Output of a DFT surrogate for real and hypothetical materials (not first-principles results).

| Crystal | Symmetry | Method | Bare plasma frequency ωpl [eV] |
|---|---|---|---|
| Ca2Mg12Ga19Cu3Rh12 | Cmmm | ML-r2SCAN | 3.75 |